According to ML-r²SCAN, the (10-14) surface of LiDyS2 [R-3m] (remark: 4f levels left out) has an ionization potential of 5.46 eV. At the ML-r²SCAN level, Y5WN6 [C2/m] shows a plasma frequency of 2.50 eV. According to ML-r2SCAN+rVV10, Fm-3m VN(100) grown on I-42m V3S(110) (remark: this method failed a lab check) has a work of separation of 3.06 J/m². At the ML-r²SCAN level, CaAu5Sb2 [Immm] shows an estimated band gap of 0.00 eV. At the ML-HSE06 + spin-orbit coupling level, an In0.1875Al0.8125As0.0625P0.9375/Ga0.125Al0.875As heterostructure grown on GaAs(001) (remark: this method failed a lab check) shows a hole barrier from the first layer into the second of -0.34 eV. At the ML-r²SCAN level, HfNb7O20 [P1] shows an energy of formation of -2.88 eV per atom. According to ML-HSE06, Se0.4Te0.32Sb0.28 glass (remark: a learned potential made the glass) has an estimated gap without tail states of 1.31 eV. At the ML-r2SCAN+U level, Ni2ScNbO6 [P-1] shows an estimated band gap of 3.03 eV. At the ML-PBEsol level, the (221) surface of Mo3N4 [Cmcm] shows a surface energy of 2.17 J/m². At the ML-r²SCAN level, the (001) surface of Ba2Pt6P5 [I4/mmm] shows a surface energy of 0.67 J/m². At the ML-r2SCAN+rVV10 with HSE06 band edges level, Fm-3m BaSe(100) on a Cmm2 V2MoO8(010) substrate shows a valence offset (film less substrate) of 1.47 eV. According to ML-r2SCAN+U and HSE06, Fe3V2O7 [Cmc21] has a static permittivity of 25.5.